crystal; space group; case; functional; remark; result
AgSnSF; P4/nmm, no. 129; -; ML-DFT (r2SCAN); -; m*h,∥c 2.51 mₑ
Sc4Ga15Ni4Au2 intermetallic; Cmmm, no. 65; -; ML-DFT (r2SCAN); -; DOS at EF with SOC 0.312 per eV per atom
Mg2SnSiAs4; I-4, no. 82; -; ML-r2SCAN+rVV10; -; ρ 4.05 g/cm^3
Sc3GeN; P4/mbm; -; ML-DFT (r2SCAN); -; reflectance R(λ_dip) 32.7 %
melt-quenched amorphous aluminum tantalum titanium oxide (Al0.85Ta0.09Ti0.06O1.62); -; -; ML-r2SCAN with HSE06's shift; "a learned potential made the glass; this method failed a lab check"; real part of the refractive index at 633 nm 1.780
lutetium platinum oxide LuPt4O4; Cmmm, no. 65; -; ML-DFT (r2SCAN); -; ħω_p (max) 4.80 eV
Sn7ZnBi2Sb2; I4/mmm; -; ML-DFT (r2SCAN); -; interband ε2 averaged over 800–2500 nm 84.4
Cu7InAl8S16; I-4; -; ML-DFT (r2SCAN); -; cohesive energy 4.26 eV/atom
Pt5GaBi2 intermetallic; I4/mmm, no. 139; -; ML-DFT (r2SCAN); -; ħω_p (intraband, unscreened) 3.83 eV
NH4CH2NS2; Cc, no. 9; at 300 K; ML-DFT (r2SCAN); -; heat-capacity-weighted relative anharmonic linewidth (% of phonon frequency) 6.56
Zr5Sc5Ti2Ga2Sb4; P4/mmm; -; ML-DFT (r2SCAN); -; ε″ (interband, 1.5 eV) 23.3
Hf5MoMg4 intermetallic; P3, no. 143; -; ML-DFT (r2SCAN); -; root-mean-square Fermi velocity 2.54 ×10⁵ m/s